Machine-learning estimates for real and hypothetical materials (not simulated directly).

Formula	Space group	System	Functional	Remark	(0/-) charge transition level above the VBM [eV]
ordered Cd0.5Zn0.5S	P-4m2	arsenic-for-sulfur substitution	ML-HSE06	further charges may be stable	1.15
CaYGaO4	Pnma	Y vacancy	ML-HSE06	further charges may be stable	1.57
ZnAl2O4	Fd-3m	carbon-for-oxygen substitution	ML-r2SCAN with HSE06 band edges	further charges may be stable	3.44
LiAlGe	F-43m	Ti on Al's site	ML-HSE06	further charges may be stable	0.37
CdGa2Te4	I-4	antisite cadmium on the gallium sublattice	ML-r2SCAN+rVV10 with HSE06 band edges	further charges may be stable	0.10
GaAl2Sb3	Cc	carbon-for-antimony substitution	ML-HSE06	further charges may be stable	0.03
Tm2Al2Ag2S7	P-4m2	silver vacancy	ML-HSE06	further charges may be stable; 4f levels left out	0.17
PdSeO3	C2/m	Pt on O's site	ML-HSE06	further charges may be stable	1.65